Estimated by a model fitted to DFT

{"formula": "α-Al2O3", "case": "substitutional Be on the Al site adjacent to a C interstitial", "xc": "surrogate HSE06", "remark": "shallow levels aren't counted", "E(3+/+) - E_VBM [eV]": 2.73}